Machine-learning estimates for real and hypothetical materials:

Calculations on the AlGaAs2–a-Y0.6Nb0.4O1.16N0.5 interface with ML-r²SCAN with hybrid band edges (remark: a learned potential made the glass; this method failed a lab check) yield an electron injection barrier of 0.26 eV.
Calculations on amorphous aluminum lanthanum tantalum oxide (La/(Al+La+Ta) = 0.3, Ta/(Al+La+Ta) = 0.27) with ML-r²SCAN (remark: a learned potential made the glass) yield a formation energy of -3.30 eV/atom.
Calculations on a (10-2)-oriented BiSn2Ni2Al9As9 surface in P1, #1 with ML-RPBE yield an E_ads of OH (RPBE) of -0.86 eV.
With ML-r²SCAN+U, we obtain for FeMn2Br6 in P42/mnm, #136 an estimated E_gap of 2.92 eV.